Rough figures, taken from calculations and perturbed at random.

Approximate r²SCAN+rVV10 with HSE06 band edges | a film of rhombohedral NiS (112̄0) on monoclinic Te₂O₅ (001) (remark: this method failed a lab check: a barrier's change between two metals on one substrate) | barrier height Φ_Bp | about 3.2 eV
At the approximate r2SCAN level, the energy difference, interstitial in the Ge interior minus principal interface site for Cu as an interstitial at the interface of GaAs on Ge(110) (1.46×10¹⁴ per cm²) (remark: another sort of site lies lower) is 0.02 eV.
The conduction band discontinuity ΔE_c (positive if higher in AlN) for In0.125Al0.875N/AlN on Al0.375Ga0.625N(0001), according to approximate HSE06+SOC, is about 0.7 eV.
Within the approximate r2SCAN approximation, the E_m (3D, upper bound) for Pd migration by the vacancy mechanism in TaN (P-6m2, WC-type, on Ta's site, paired with a vacancy of Ta) takes the value about 3.71 eV.
The approximate r2SCAN data give the migration barrier E_m in the [0 1 0] direction for interstitial ruthenium diffusion in F₃Y (Pnma, orthorhombic, 1+ charge state, unpaired electrons: 1) as about 1.85 eV.
According to approximate HSE06, the E_bind (Fermi level in the middle of the gap, energy cost of separating the pair) for Cu on Zn's site next to F on O's site in wurtzite ZnO (P63mc) equals about 0.24 eV.
Within approximate PBE0, the E_bind ((Ta_Hf–Va_Hf)⁻¹ formed from Ta_Hf⁺¹ + Va_Hf⁻², energy cost of separating the pair) for a pair made of a substitutional tantalum impurity at the hafnium site and a vacant hafnium site (Ta_Hf–Va_Hf) in ordered Hf₀.₅Zr₀.₅O₂ (Pc, alloy with ordered site occupancy) (remark: v_Hf can rearrange into a lower defect) comes to about 0.32 eV.
For substitutional C on Ge or Si sites at the Ge/Si(110) interface (areal density 1.59 × 10¹⁴ cm⁻²), approximate HSE06 gives the transfer energy from bulk Si to bulk Ge as 0.1 eV.
With exchange and correlation described by approximate r²SCAN with HSE06 band edges, the barrier height Φ_Bp for AuAl₂ on 4H-SiC (0001̄) (remark: this method failed its lab check) is about 0.77 eV.
Entry for a pair made of a substitutional carbon impurity at the arsenic site and a substitutional silicon impurity at the boron site (C_As–Si_B) in cubic AsB (F4̄3m): approximate HSE06 E_bind (neutral defects, energy cost of separating the pair) = 3.4 eV.
Entry for a Σ17(410) grain boundary in Mo with a vacancy at the tight site: approximate r2SCAN segregation energy normalized by the number of defects = about -2.86 eV.
For interstitial sodium diffusion in BeO (P6₃mc, wurtzite, 1+ charge state), the approximate HSE06 E_m in the (0 0 1) plane is about 1.06 eV.
Approximate r2SCAN segregation energy normalized by the number of defects for a Σ13(320) grain boundary in Mo with S in hole 1 and its roomy atom taken out and S for its tight atom: about -2.6 eV.
Turning to the lanthanum–vacancy pair moving on the aluminum sublattice in Al₂O₃ (R3̄c, corundum, 3- charge state) (remark: The lowest form has the vacancy as far from the guest as the definition allows, so they may repel, and be kept together only by the definition), the approximate r2SCAN energy of the highest saddle point for an impurity jump amounts to 2.28 eV.
Note on the Si₀.₇₅Ge₀.₂₅/Si(110) heterojunction with C on an interfacial Ge or Si site (areal density 0.6 × 10¹⁴ cm⁻²) (remark: the alloy is an ordered stand-in): solute segregation energy ΔE_seg referenced to a bulk-like site in Si with approximate r2SCAN is about -0.04 eV.
Approximate r2SCAN predicts the E_f^vac for the cobalt–vacancy pair moving on the tungsten sublattice in W (Im3̄m, bcc) to be about 3.72 eV.
Estimated valence band discontinuity ΔE_v (positive if higher in GdInO₃) for hexagonal GdInO₃ (101̄0) on orthorhombic Zn₂SnO₄ (001) [spinel (100)] (remark: 4f levels left out) (approximate r²SCAN+rVV10 with HSE06 band edges): about -0.16 eV.
Approximate HSE06 puts the E_bind (neutral defects, energy cost of separating the pair) for a pair made of a substitutional carbon impurity at the oxygen site and a hydrogen interstitial (C_O–Hᵢ) in alpha-Al₂O₃ at about 4.27 eV.
